Within ML-LDA, SiGeRuAuN$_{2}$ (space group P4/nmm) is found to have a shear modulus of 80 GPa.
LiZn$_{3}$Ga (space group Cmcm) was studied in ML-r2SCAN+rVV10, where its shear modulus equals 40 GPa.
BaCa$_{7}$Te$_{14}$S$_{2}$ (space group P$\bar{1}$) was studied in ML-r2SCAN+rVV10, where its shear modulus equals 17 GPa.
Cu$_{4}$AuZn$_{5}$ (space group P4/mmm) was studied in ML-LDA, where its shear modulus equals 39 GPa.
Within ML-r²SCAN, Sr$_{2}$Ca$_{2}$Mg$_{2}$Si$_{3}$SnO$_{14}$ (space group Cmm2) is found to have a shear modulus of 59 GPa.
Within ML-PBEsol, Ta$_{2}$NbTb$_{2}$CoB$_{4}$ (space group Pmm2) is found to have a shear modulus of 106 GPa.
YNb2Mn9 (space group C2/m) was studied in ML-r²SCAN, where its shear modulus equals 73 GPa.
Within ML-r²SCAN, LiNbSi$_{2}$O$_{7}$ (space group P4bm) is found to have a shear modulus of 58 GPa.